Machine-learning estimates, not calculations

{"formula": "2H-tungsten diselenide", "case": "Ca substituting for W next to O substituting for Se (Ca_W–O_Se)", "xc": "surrogate HSE06", "binding energy of the complex for Ca_W^-2 + O_Se^0 -> (Ca_W–O_Se)^-2 (positive means attraction) [eV]": 0.91}
{"formula": "aluminum arsenide (AlAs)", "case": "Ga_i migration, triply positive", "xc": "ML-predicted HSE06", "migration barrier [eV]": 1.28}
{"formula": "α-Al2O3", "sg": "R-3c", "case": "C on O's site next to Li on Al's site", "xc": "estimated HSE06", "remark": "shallow levels aren't counted", "E(+3/+2) - E_VBM [eV]": 1.98}
{"formula": "beta-silicon nitride", "case": "Sn substituting for Si next to H in an interstitial position (Sn_Si–H_i)", "xc": "surrogate HSE06", "binding energy of the complex for Sn_Si^-2 + H_i^-1 -> (Sn_Si–H_i)^-3 (positive means attraction) [eV]": -0.71}
{"formula": "rutile titanium dioxide", "sg": "P42/mnm", "case": "Hf substituting for Ti next to Si substituting for O (Hf_Ti–Si_O)", "xc": "estimated HSE06", "remark": "shallow levels aren't counted", "E(+6/+4) - E_VBM [eV]": 2.02}
{"formula": "zinc selenide (ZnSe)", "case": "Hf_i migration, doubly positive", "xc": "ML-r2SCAN", "migration barrier [eV]": 1.38}
{"formula": "monoclinic zirconium dioxide", "sg": "P21/c", "case": "In substituting for Zr next to H in an interstitial position (In_Zr–H_i)", "xc": "ML-estimated HSE06", "binding energy of the complex for neutral pair from neutral constituents (positive means attraction) [eV]": 4.88}
{"formula": "C", "sg": "Fd-3m", "case": "interstitial H next to interstitial Li", "xc": "estimated HSE06", "binding energy of the complex for EF = Ev + Eg/2 (positive means attraction) [eV]": 1.81}
{"formula": "SiC", "sg": "P63mc", "case": "Fe migration by the interstitial mechanism, 4H, charge +1", "xc": "ML-estimated r2SCAN", "migration barrier [eV]": 2.2}
{"formula": "gallium nitride (GaN)", "case": "P substituting for N next to Ta substituting for Ga (P_N–Ta_Ga)", "xc": "ML-HSE06", "binding energy of the complex for p-type limit, EF = Ev (positive means attraction) [eV]": -0.12}
{"formula": "monoclinic hafnia", "sg": "P21/c", "case": "Hf vacancy next to Cu in an interstitial position (V_Hf–Cu_i)", "xc": "surrogate HSE06", "remark": "shallow levels aren't counted", "E(-1/-2) - E_VBM [eV]": 1.9}
{"formula": "wurtzite beryllium oxide", "case": "diffusion of the Cl_O-V_O complex, singly positive", "xc": "estimated r2SCAN", "migration barrier [eV]": 5.08}
{"formula": "germanium (Ge)", "case": "substitutional Bi impurity next to Li in an interstitial position (Bi_Ge–Li_i)", "xc": "ML-estimated HSE06", "binding energy of the complex for neutral pair from neutral constituents (positive means attraction) [eV]": 0.06}
{"formula": "silicon (Si)", "case": "substitutional Au impurity next to a substitutional Au impurity (Au_Si–Au_Si)", "xc": "ML-predicted HSE06", "binding energy of the complex for Au_Si^0 + Au_Si^+1 -> (Au_Si–Au_Si)^+1 (positive means attraction) [eV]": 1.45}
{"formula": "rutile tin dioxide", "case": "Nb substituting for Sn next to N in an interstitial position (Nb_Sn–N_i)", "xc": "estimated HSE06", "remark": "shallow levels aren't counted", "E(+4/+3) - E_VBM [eV]": 0.39}
{"formula": "beta-Ga2O3", "sg": "C2/m", "case": "Lu on Ga's site next to Ni on Ga's site", "xc": "ML-estimated HSE06", "binding energy of the complex for Fermi level at the host's own trapped hole's level (positive means attraction) [eV]": 0.06}